According to an ML model of a dielectric-dependent hybrid + SOC, the NaSbO3/PbGeO3 heterojunction, pseudomorphic on La0.5Y0.5ScO3(001) (remark: this method failed a lab check) has a VBO (first layer − the second layer) of -1.41 eV.